Output of a DFT surrogate for real and hypothetical materials (not first-principles results):

| Formula | Symmetry | Case | Theory | Ionization potential (IP) [eV] |
|---|---|---|---|---|
| (101)-oriented CsGdTe4 surface | P4/nbm | from the bulk band edges | ML-HSE06 | 4.0 |
| (010)-oriented MnFe2S4 surface | Pmn21 | from the bulk band edges | ML-HSE06 | 7.0 |
| (013)-oriented MgAlRhO4 surface | Imma | from the bulk band edges | ML-HSE06 | 5.7 |
| (201)-oriented BaCa3Mn4O12 surface | C2221 | from the bulk band edges | ML-HSE06 | 6.7 |
| Sr2FeO3Cl | P4/nmm | (001) surface, from the bulk band edges | ML-r2SCAN+U+rVV10 | 6.3 |
| (061)-oriented Cs3Cd2VS6 surface | C2/c | from the bulk band edges | ML-r2SCAN+rVV10 | 4.7 |
| (001)-oriented KHgCoCl5 surface | C2/c | from the bulk band edges | ML-HSE06 | 7.6 |
| (112)-oriented RbAuH2 surface | I4/mcm | from the bulk band edges | ML-r²SCAN | 3.9 |
| manganese chromate (MnCrO4) | Cmcm | (112) facet, from the bulk band edges | ML-r2SCAN+U | 6.6 |
| (010)-oriented Sc3BiO3 surface | C2/m | from the bulk band edges | ML-r²SCAN | 2.9 |
| (10-10)-oriented ordered Zr0.25Ti0.75O2 surface | P3221 | from the bulk band edges | ML-r²SCAN | 8.0 |
| (10-14)-oriented YGa(BO3)2 surface | R-3 | from the bulk band edges | ML-HSE06 | 8.3 |
| RaNp(PO4)2 | C2/c | (100) surface, from the bulk band edges | ML-r²SCAN | 5.4 |
| GaAlP2S8 | P222 | (101) surface, from the bulk band edges | ML-r2SCAN+rVV10 | 6.4 |
| (51-1)-oriented Ag2HfTe3 surface | C2/m | from the bulk band edges | ML-r2SCAN+rVV10 | 5.0 |
| CON2S2 | P212121 | (001) surface, from the bulk band edges | ML-HSE06 | 7.3 |